Estimates from a network trained on simulations for known or invented materials (not simulated directly).

(110) MnTiCo4 surface (P4/mmm) by ML-r2SCAN → adsorption energy E_ads of N at the r2SCAN level -1.70 eV
(110) Ti3OCl2 surface (I4/mmm) by ML-r2SCAN → *CO adsorption energy ΔE from r2SCAN -1.70 eV
(001) Ag4Y5Ca surface (P4/mmm) by an ML model of the study of adsorption in HSE06+D4 (starting from r²SCAN's structures) → energy of adsorption of hydrogen from D4-corrected HSE06 -0.91 eV
(110) ZnTiTaC surface (Cmcm) by ML-r2SCAN → adsorption energy E_ads of F at the r2SCAN level -2.16 eV